Machine-learning estimates, not calculations

At the estimated r2SCAN+rVV10 level, a film of Im-3m Li(100) on C2/m In2Ge2O7(111) (remark: this method failed a lab check: work of separation) shows a work of separation per unit area of 2.82 J/m^2.

According to estimated r2SCAN+rVV10, CuPd(110) on SnO2-ended BaSnO3(001) (cubic perovskite structure) (remark: this method failed a lab check: a work of adhesion's change between two substrates) has an interface separation energy of 1.82 J/m^2.

At the estimated r2SCAN+rVV10 level, P63/mmc Sc2O2S(0001) on Pnma YAlO3(110) shows a work of separation per unit area of 1.07 J/m^2.

According to estimated r2SCAN+rVV10, a film of Im-3m Cs(100) on Pm-3m BaZrO3(100) (remark: this method failed a lab check: work of separation) has a work of separation per unit area of 0.53 J/m^2.

According to estimated r2SCAN+rVV10, a film of Cmcm YGe(010) on P6/mmm YSi2(11-20) has a work of separation per unit area of 1.58 J/m^2.

At the estimated r2SCAN+rVV10 level, a film of Pm-3m AuZn(111) on P6_3/mmc Cd(0001) shows a work of separation per unit area of 1.58 J/m^2.

At the estimated r2SCAN+rVV10 level, a film of P6_3/mmc Tb(0001) on Fm-3m Yb(100) shows a work of separation per unit area of 1.67 J/m^2.

According to estimated r2SCAN+rVV10, a film of P-3m1 SiTe2(10-10) on R3m ZrCl2(0001) (remark: this method failed a lab check: work of separation) has a work of separation per unit area of 0.19 J/m^2.

According to estimated r2SCAN+rVV10, a film of P-3m1 SnSe2(0001) on I4_1/amd LuPO4(100) has a work of separation per unit area of 0.26 J/m^2.

At the estimated r2SCAN+rVV10 level, Pm-3m HoTl(111) on I4/mmm MoSi2(001) shows a work of separation per unit area of 2.65 J/m^2.

At the estimated r2SCAN+rVV10 level, Fd-3m NdPt2(110) on Fm-3m Ba2MgWO6(110) (remark: this method failed a lab check: work of separation) shows a work of separation per unit area of 1.88 J/m^2.

At the estimated r2SCAN+rVV10 level, a film of Cmcm YGe3(010) on Fm-3m K2SnCl6(110) (remark: this method failed a lab check: work of separation) shows a work of separation per unit area of 1.8 J/m^2.